Machine-learning estimates, not calculations

Task: estimate the ML-estimated HSE06 result for the Cu-N pair (Cuᵢ–N_O) in orthorhombic HfO₂ (Pca2₁).
Answer: E_bind for N_O[1−] + Cuᵢ[3−] ⇌ (N_O-Cuᵢ)[4−] (isolated defects minus complex) 0.06 eV

Q: What does ML-HSE06 give for migration of the Mn interstitial in rhombohedral LaAlO₃ (R-3c) (rhombohedral, 3+ charge state)?
A: The migration barrier is 1.43 eV.

Q: What does ML-HSE06 give for the Pt-O pair (Pt_Si–O_C) in 4H-SiC?
A: The E_bind for O_C[0] + Pt_Si[1−] ⇌ (O_C-Pt_Si)[1−] (isolated defects minus complex) is 3.18 eV.

Task: estimate the estimated HSE06 result for the Co-Fe pair (Coᵢ–Fe_Si) in Si (remark: shallow levels aren't counted).
Answer: trap level Et − Ev (1+/0) 1.02 eV

Task: estimate the surrogate HSE06 result for interstitial H next to interstitial K in α-quartz SiO2 (P3221).
Answer: E_bind for Hᵢ[1+] + Kᵢ[1+] ⇌ (Hᵢ-Kᵢ)[2+] (isolated defects minus complex) -0.99 eV

Task: estimate the ML-r²SCAN result for Mn migration by the interstitial mechanism in C (Fd-3m) (diamond-cubic, charge +2).
Answer: migration barrier 1.98 eV

Q: What does ML-predicted r²SCAN give for migration of the Te interstitial in monoclinic Ga₂O₃ (C2/m) (β-phase, 6+ charge state)?
A: The migration barrier is 2.38 eV.

Task: estimate the estimated HSE06 result for Fe on Ga's site next to interstitial Na in zinc-blende GaAs (F-43m).
Answer: E_bind for Fe_Ga[1−] + Naᵢ[1+] ⇌ (Fe_Ga-Naᵢ)[0] (isolated defects minus complex) 0.49 eV

Q: What does estimated HSE06 give for the Y-B pair (Y_Zr–B_Hf) in monoclinic HfZrO₄ (Pc) (an ordered alloy) (remark: shallow levels aren't counted)?
A: The trap level Et − Ev (1+/0) is 0.66 eV.

Q: What does ML-HSE06 give for the Co-F pair (Coᵢ–F_O) in theta-Al₂O₃ (remark: shallow levels aren't counted)?
A: The trap level Et − Ev (0/1−) is 6.27 eV.

Q: What does surrogate HSE06 give for Ca on Ga's site next to Ta on Ga's site in wurtzite GaN (P63mc) (remark: shallow levels aren't counted)?
A: The trap depth Ec − Et (1+/0) is 0.21 eV.

Task: estimate the estimated HSE06 result for the Li-Ca pair (Li_Zr–Ca_Zr) in m-ZrO₂ (remark: shallow levels aren't counted).
Answer: trap level Et − Ev (3−/5−) 2.41 eV

Task: estimate the ML-HSE06 result for migration of the Cr interstitial in cubic Y₃Al₅O₁₂ (Ia-3d) (garnet, 2+ charge state).
Answer: migration barrier 0.9 eV

Q: What does ML-estimated HSE06 give for Cl on S's site next to Sc on Mo's site in 2H-MoS2 (P63/mmc)?
A: The E_bind for neutral pair from neutral constituents (isolated defects minus complex) is 1.91 eV.

Q: What does ML-HSE06 give for the O-Nb pair (O_N–Nb_Al) in AlN (remark: shallow levels aren't counted)?
A: The trap depth Ec − Et (3+/2+) is 3.52 eV.

Task: estimate the ML-estimated HSE06 result for the N-F pair (Nᵢ–Fᵢ) in cubic BAs (F-43m).
Answer: E_bind for Fᵢ[1+] + Nᵢ[0] ⇌ (Fᵢ-Nᵢ)[1+] (isolated defects minus complex) 1.18 eV